Machine-learning estimates for materials that may not exist (not calculations).

the Ta₂Se/Si(110) metal-semiconductor junction, with F segregated at the interface was studied in ML-r²SCAN with HSE06 band edges (remark: this method failed a lab check), where its n-type Schottky barrier equals 0.40 eV. PdSi on N-terminated diamond(111) was studied in ML-r²SCAN with HSE06 band edges (remark: this method failed a lab check), where its n-type Schottky barrier equals 0.92 eV. NbGa3 on Ge(110) was studied in ML-r²SCAN with HSE06 band edges (remark: this method failed a lab check), where its n-type Schottky barrier equals 0.55 eV. the Zr₅Pb₃/AlGaAs₂(110) metal-semiconductor junction was studied in ML-r²SCAN with HSE06 band edges (remark: this method failed a lab check), where its n-type Schottky barrier equals 0.71 eV. Within ML-r²SCAN with HSE06 band edges, the CoSn₂/Si(001) metal-semiconductor junction, with Ag segregated at the interface (remark: this method failed a lab check) is found to have an n-type Schottky barrier of 0.57 eV. the ErPt₂/GaN(101̄0) metal-semiconductor junction was studied in ML-r²SCAN with HSE06 band edges (remark: this method failed a lab check; 4f levels left out), where its n-type Schottky barrier equals 1.35 eV. Within ML-r²SCAN with HSE06 band edges, the YPt₃/4H-SiC(0001) metal-semiconductor junction (remark: this method failed a lab check) is found to have an n-type Schottky barrier of 1.57 eV. NbGe2 on Ge(001) was studied in ML-r²SCAN with HSE06 band edges (remark: this method failed a lab check), where its n-type Schottky barrier equals 0.60 eV. the OsO₂/AlN(0001̄) metal-semiconductor junction was studied in ML-r²SCAN with HSE06 band edges (remark: this method failed a lab check), where its n-type Schottky barrier equals 3.90 eV. the TaNi₃/BP(110) metal-semiconductor junction was studied in ML-r²SCAN with HSE06 band edges (remark: this method failed a lab check), where its n-type Schottky barrier equals 1.36 eV. Within ML-r²SCAN with HSE06 band edges, TiAl3 on InGaAs2(110) (remark: this method failed a lab check) is found to have an n-type Schottky barrier of -0.17 eV. Within ML-r²SCAN with HSE06 band edges, the TiCu₂Al/GaAs(001) metal-semiconductor junction (remark: this method failed a lab check) is found to have an n-type Schottky barrier of 0.42 eV. Within ML-r²SCAN with HSE06 band edges, the Au₂Ga/AlN(0001) metal-semiconductor junction (remark: this method failed a lab check) is found to have an n-type Schottky barrier of 2.48 eV. Within ML-r²SCAN with HSE06 band edges, the ScGa/Cd₂SeTe(110) metal-semiconductor junction (remark: this method failed a lab check) is found to have an n-type Schottky barrier of -0.37 eV. Within ML-r²SCAN with HSE06 band edges, the CuAl₂/4H-SiC(0001) metal-semiconductor junction (remark: this method failed a lab check) is found to have an n-type Schottky barrier of 1.45 eV. Pb on O-terminated diamond(001) was studied in ML-r²SCAN with HSE06 band edges (remark: this method failed a lab check), where its n-type Schottky barrier equals 3.28 eV.